In place of calculations or measurements, all entries below give a machine-learned model's estimate of what the named method would yield. Some random noise has been added.

Evaluating the interfacial segregation energy for an interface between AuZn and Si(110) containing Au at an interstitial site (remark: an idealized interface) with ML-predicted r2SCAN gives -2.0 eV.
ML-predicted r2SCAN film-substrate work of separation (including relaxation, with the impurity remaining on the surface where it is more stable) for the Cu(001)/aluminium diboride-type MgB2(10-11) junction incorporating a sheet density of 6.2e14 P atoms per cm² (remark: not checked against measurements): 2.0 J/m2.
In the case of the interface between Cu(001) and Si2N2O(010) (sinoite structure) containing 0.39 ML of O (remark: this method failed its lab check), the work of separation after relaxation from ML-predicted r2SCAN+rVV10 is 2.2 J/m².
The ML-predicted HSE06 prediction for the pair binding energy of Bi substituting for O next to substitutional Ta on the La site in rhombohedral LaAlO3 (remark: all defects neutral) is 5.80 eV.
The ML-predicted HSE06 result for the binding energy (drop in energy from two distant neutral defects to one neutral pair) of the first-neighbour pair formed by one Sb atom in place of a host As atom and one Ag atom in an interstitial position in zinc-blende BAs is about 0.1 eV.
Checked the ML-predicted HSE06 neutral-state binding energy for a pair of adjacent defects in wurtzite AlN comprising interstitial Mo and one Mn atom in place of a host Al atom and got 2.46 eV.
Method: ML-predicted r2SCAN; property: separation energy per unit area (after relaxation, impurity kept on the side that minimizes the energy); structure: an overlayer of In(101) on Nb-ended 211 MAX-type Nb2AlC(0001) with 0.25 ML of Si at the buried interface (remark: not checked against measurements); value: about 2.4 J/m².
Note on one Fe atom in place of a host Si atom directly beside an interstitial Al atom in SiGe (F-43m): neutral binding energy (referenced to the two isolated neutral defects, positive if pairing is favoured) with ML-predicted HSE06 is 2.83 eV.
